{"formula": "Li7Ru5O12", "sg": "C2", "xc": "ML-r²SCAN+U", "hole mass [m_e]": 8.1}
{"formula": "CsAgYCl5", "sg": "C2/c", "xc": "ML-r²SCAN+rVV10", "hole mass [m_e]": 4.0}
{"formula": "Cs2CuCdCl6", "sg": "C2/m", "xc": "ML-r²SCAN+rVV10", "hole mass [m_e]": 2.88}
{"formula": "RbCr3Se3", "sg": "P-42_1c", "xc": "ML-r2SCAN", "hole mass [m_e]": 6.8}
{"formula": "Sr3Li12Ca9Sb4As8", "sg": "P-62m", "xc": "ML-r²SCAN+rVV10", "hole mass [m_e]": 0.39}
{"formula": "K3La3PuS8", "sg": "R-3m", "xc": "ML-r²SCAN+rVV10", "hole mass [m_e]": 2.91}
{"formula": "PbB2S4", "sg": "Pnma", "xc": "ML-r2SCAN", "hole mass [m_e]": 1.26}
{"formula": "Rb2In2Bi4Ru2O15", "sg": "P222", "xc": "ML-r2SCAN", "hole mass [m_e]": 4.3}
{"formula": "Ba7Sr3ZrSb6As4", "sg": "P-1", "xc": "ML-r²SCAN+rVV10", "hole mass [m_e]": 1.40}
{"formula": "La(VO)2(PO4)2", "sg": "P2_1/c", "xc": "ML-r²SCAN+U", "hole mass [m_e]": 12.1}
{"formula": "LaInSe3", "sg": "P2_1/m", "xc": "ML-r²SCAN+rVV10", "hole mass [m_e]": 0.81}
{"formula": "ordered Mg0.2Zn0.8O", "sg": "I-4", "xc": "ML-r2SCAN", "hole mass [m_e]": 2.00}
{"formula": "YTaSe4", "sg": "P-1", "xc": "ML-r²SCAN+rVV10", "hole mass [m_e]": 0.83}
{"formula": "TiRuOsSi", "sg": "F-43m", "xc": "ML-r2SCAN", "hole mass [m_e]": 0.234}
{"formula": "LiAgTcBr6", "sg": "P-31c", "xc": "ML-r²SCAN+rVV10", "hole mass [m_e]": 1.65}
{"formula": "ScRhO3", "sg": "R32", "xc": "ML-r2SCAN", "hole mass [m_e]": 3.3}